{"formula": "ScPd3 on CdTe(001)", "xc": "ML-r²SCAN", "interfacial energy γ [J m⁻²]": 0.45}